- Pd3 Pt5 (P4/mmm, No. 123): ML-r²SCAN estimated VBM–CBM gap 0.00 eV
- Cd1 F12 Rb2 Zn3 (R3̄m, No. 166): ML-r²SCAN bulk modulus 56 GPa
- C₂H₁₂GaN₂O₁₁P₃ (Cc, No. 9): ML-r²SCAN+rVV10 formation energy from the elements -1.32 eV/atom
- CoV₂O₆·2H₂O (Pnma, No. 62): ML-r²SCAN+U and HSE06 ε_s 8.3